Estimates from a network trained on simulations for materials that may not exist (not first-principles results):

Compound & Symmetry & Functional & Elastic modulus c$_{44}$ [GPa] \\
\hline
Sr-Mg-Sn compound SrMgSn & P6$_3$/mmc & ML-r2SCAN & 30 \\